Values estimated by a neural network for possibly hypothetical materials (not simulated directly)

Calculations on the Sc6Se5Zn(31-2) surface (C2/m) with ML-r²SCAN yield an electron work function of 3.15 eV.